Estimates, from a fitted model

Columns: ML-estimated band gap [eV]; ML-estimated atomic volume [Å³ per atom]; ML-estimated bulk modulus B [gigapascals]
Ta2GeO6 | 2.94 12.34 142
Si0.9Ge0.1O2 | 7.74 12.76 45.1
LiBi0.9Sb0.1Te2 | 0.08 28.8 30.2
YPdSb0.9Zn0.1 | 0.35 22.3 93
AsFFe3O5 | 2.84 11.85 116
NaAlSi3O7.92S0.08 | 7.06 13.08 60
RhMoBrO5 | 1.61 15.68 46.0
Gd1.99Sr0.01O2S | 4.66 17.17 116